Estimates for ideal, clean interfaces

ML-predicted r2SCAN+rVV10 gives tin(100) grown on Sc3InN(110) a separation work of 1.95 J/m².

ML-predicted r2SCAN+rVV10 gives pentamolybdenum trisilicide (101) grown on TbZn(110) a separation work of 3.22 J/m².

ML-predicted r2SCAN+rVV10 gives Mo3Te4(11-20) grown on iridium(111) a separation work of 2.22 J/m².

ML-predicted r2SCAN+rVV10 gives erbium(10-10) grown on NdCd(100) a separation work of 2.18 J/m².